Estimates, from a fitted model

For each compound: ML-estimated compression modulus [GPa]; ML-estimated highest zone-center phonon frequency [cm⁻¹]; ML-estimated formation enthalpy [eV atom⁻¹]; ML-estimated Debye temperature Θ_D [K]
K₃VTa₂O₉ (potassium vanadium tantalum oxide): 90 888 -2.8 390
Nb2CO: 260 646 -1.4 460
AgWSe₂ (silver tungsten selenide): 67 275 -0.36 160
FeSi2HO6: 76 1914 -2.4 560
WPdO₃ (tungsten palladium oxide): 77 839 -1.6 270
TaO₆N₂: 21 1577 -1.0 240
EuMn₂Bi₂ intermetallic: 35 184 -0.41 170
NaPO₂: 36 1038 -2.2 390
Ti₃C (titanium carbide): 140 658 -0.56 490
CdAgF₃ (cadmium silver fluoride): 72 417 -1.9 250
PRu3: 270 422 -0.32 340
Ge5Te4Se0.98S0.02: 38 177 -0.21 210
RbLiMg₃S₄ (rubidium lithium magnesium sulfide): 37 434 -1.6 330
Cd₀.₉Mg₀.₁Te (cadmium magnesium telluride): 41 232 -0.56 160
BaReCl₆ (barium rhenium chloride): 24 365 -1.6 170
Cr₂PdO₄ (chromium palladium oxide): 170 679 -1.9 470
Rb₃N (rubidium nitride): 10 277 0.08 100
ZrRh₀.₈₅Pd₀.₁₅Sn intermetallic (P6̄2m): 140 239 -0.9 290
As₄H₄NClO₆ (P6/mmm): 26 2033 -1.0 270
RbH₉O₅: 18 3751 -1.2 320
CeP₂Rh₂: 150 410 -1.2 360
CeCo₂Al₂ intermetallic: 100 369 -0.49 350
Ba₃In₂TeO₉: 150 731 -2.4 440
V₀.₈₇Cr₀.₁₃ intermetallic: 170 288 -0.03 410